# Neural-network predictions for possibly hypothetical materials (not simulated directly)

Compound; Symmetry; Theory; ρ [g/cm^3]
NaLi2Zr6Al3V12Bi3; R-3m; ML-DFT (r2SCAN); 6.3
Pt5Rh; Cmmm; ML-DFT (r2SCAN); 19
Ga2O5; Pnn2; ML-hybrid DFT (HSE06); 4.6
ordered Sc0.75In0.25N; P-3m1; ML-DFT (r2SCAN); 5.3